Properties predicted by machine learning for real and hypothetical materials

We ran ML-r²SCAN+rVV10 with HSE06 band edges on HfZrO4(001) (P-1) [baddeleyite (001)] with a Ba2HfS4(001) (I4/mmm) overlayer and found that its valence-band edge of the film above that of the substrate is 1.76 eV. When F-43m ErNiSb(110) on F-43m BeTe(110) is calculated with ML-r²SCAN+rVV10 with HSE06 band edges (remark: 4f levels left out), the valence-band edge of the film above that of the substrate is 1.00 eV. When SnO2(101) (P4_2/mnm) with a WSe2(0001) (P6_3/mmc) overlayer, lattice match 4 is calculated with ML-r²SCAN+rVV10 with HSE06 band edges, the valence-band edge of the film above that of the substrate is 2.79 eV. When TiS3(10-1) (P2_1/m) with a Ba3P14(011) (P2_1/c) overlayer is calculated with ML-r²SCAN+rVV10 with HSE06 band edges, the valence-band edge of the film above that of the substrate is -0.29 eV. When ZrOS(110) (P2_13) with a MgTi2O5(001) (Cmcm) overlayer is calculated with ML-r²SCAN+rVV10 with HSE06 band edges, the valence-band edge of the film above that of the substrate is -1.65 eV. We ran ML-r²SCAN+rVV10 with HSE06 band edges on CaGeN2(110) (I-42d) with a BaTiO3(100) (Amm2) overlayer and found that its valence-band edge of the film above that of the substrate is -1.65 eV. We ran ML-r²SCAN+rVV10 with HSE06 band edges on Si(110) (Fd-3m) with a KF(100) (Fm-3m) overlayer and found that its valence-band edge of the film above that of the substrate is -4.74 eV. We ran ML-r²SCAN+rVV10 with HSE06 band edges on Pnma NdBO3(101) on 6H SiC(10-10) (remark: 4f levels left out) and found that its valence-band edge of the film above that of the substrate is -2.56 eV. We ran ML-r²SCAN+rVV10 with HSE06 band edges on P63mc InN(10-10) on P-3m1 Cs2PtC2(10-10), fit 2 and found that its valence-band edge of the film above that of the substrate is -1.11 eV. When As2Se3(010) (P2_1/c) with a Cs2GeF6(110) (Fm-3m) overlayer is calculated with ML-r²SCAN+rVV10 with HSE06 band edges, the valence-band edge of the film above that of the substrate is -4.63 eV. We ran ML-r²SCAN+rVV10 with HSE06 band edges on GeO2(110) (P4_2/mnm) with a ZrO2(110) (Pca2_1) overlayer and found that its valence-band edge of the film above that of the substrate is -0.11 eV. When InGaO3(11-20) (P6_3/mmc) with a Ba3V2O8(01-12) (R-3m) overlayer is calculated with ML-r²SCAN+rVV10 with HSE06 band edges, the valence-band edge of the film above that of the substrate is -0.38 eV. We ran ML-r²SCAN+rVV10 with HSE06 band edges on SnO2(100) (P4_2/mnm) with an AlInP2(100) (P-4m2) [zincblende (110)] overlayer and found that its valence-band edge of the film above that of the substrate is 2.75 eV. We ran ML-r²SCAN+rVV10 with HSE06 band edges on YOF(0001) (R-3m) with a LiCl(100) (Fm-3m) overlayer and found that its valence-band edge of the film above that of the substrate is 0.03 eV. We ran ML-r²SCAN+rVV10 with HSE06 band edges on ZrO2(111) (Fm-3m) with a ZnGeP2(101) (I-42d) overlayer and found that its valence-band edge of the film above that of the substrate is 2.96 eV. When InS(101) (Pnnm) with a SrGd2O4(100) (Pnma) overlayer is calculated with ML-r²SCAN+rVV10 with HSE06 band edges (remark: 4f levels left out), the valence-band edge of the film above that of the substrate is -1.45 eV.